formula & space group & theory & result \\
\hline
trigonal KYRhI₆ & P312 & ML-r2SCAN+rVV10 shifted to the HSE06 gap & zero-frequency electronic refractive index 2.14 \\
Rb2Al2Zr3O10 & Fdd2 & ML-DFT-r2SCAN & reflectivity below the band gap 0.088 \\
C6H16Au6IrS2 & P-1 & ML-r2SCAN + spin-orbit coupling & bandgap (r2SCAN, SOC included) 0.87 eV \\
orthorhombic La₂KGaS₅ & Cmc2₁ & ML-DFT-r2SCAN & max. thickness-shear k² 1.0 % \\